Output of a DFT surrogate for known or invented materials.

Task: estimate the ML-r2SCAN meta-GGA result for orthorhombic Ge3O4 (Pbam, orthorhombic).
Answer: F_vib including zero-point energy at 600 K -52 meV per atom

Task: estimate the ML-r2SCAN meta-GGA result for monoclinic C8H6O5Hg (C2/c, monoclinic).
Answer: band gap E_g neglecting spin-orbit coupling (r2SCAN) 3.20 eV

Task: estimate the ML-r²SCAN+rVV10 result for the cubic lead titanate (100)/cubic xenon(111) interface.
Answer: interface dipole Δ 0.29 eV

Q: What does ML-r2SCAN meta-GGA give for La2N2Sb (C2/c)?
A: The RI is 3.43.

Q: What does ML-r²SCAN+rVV10 give for orthorhombic La3KO (Cmcm, orthorhombic)?
A: The 700–1350 nm absorption cross section per volume of a sphere in water in the small-particle limit is 6.26 μm²/μm³.

Task: estimate the ML-r²SCAN+U result for triclinic SrPbGeO5 (P-1, triclinic).
Answer: bandgap calculated with spin–orbit coupling (SOC) 1.86 eV

Q: What does ML-r2SCAN meta-GGA give for ScSrPt2 (Cmcm)?
A: The bandgap calculated with spin–orbit coupling (SOC) is 0.00 eV.

Q: What does ML-r2SCAN meta-GGA give for orthorhombic CsPd2Rh2O8 (Cmcm, orthorhombic)?
A: The magnetic moment per atom is 0.063 Bohr magnetons per atom.

Q: What does ML-r²SCAN with spin–orbit coupling give for Gd3BiO6 (R-3m)?
A: The spin splitting Δ_CB is 0.0 meV.

Task: estimate the ML-r2SCAN meta-GGA result for Zr2Co2Ga (C2/c).
Answer: density 7.72 g/cm³

Q: What does ML-r2SCAN meta-GGA give for Mg3Ga4Ag4Ir (Cmcm)?
A: The density is 7.71 g/cm³.

Q: What does ML-r²SCAN+rVV10 shifted to the HSE06 gap give for monoclinic Tl3BiBr6 (P2_1/c, monoclinic)?
A: The photovoltaic efficiency limit of a 0.5 μm film from direct optical transitions is 2.4 %.

Task: estimate the ML-r²SCAN shifted to the HSE06 gap result for Cs3BaCaHg2GeF15 (P-1).
Answer: coefficient of direct absorption for 589 nm light 0.0 per μm

Q: What does ML-r2SCAN meta-GGA give for hexagonal CaTiO3 (P6_3/mmc, hexagonal)?
A: The longitudinal sound velocity is 8.34 km s⁻¹.

Q: What does ML-r2SCAN meta-GGA give for tetragonal Rb3Hg2Cl2F5 (I4/mmm, tetragonal)?
A: The effective mass of conduction electrons within the a–b plane is 0.50 m_0.

Q: What does ML-r2SCAN meta-GGA give for cubic Ta6CrPd (Pm-3, cubic)?
A: The elastic stiffness constant C44 is 73.9 GPa.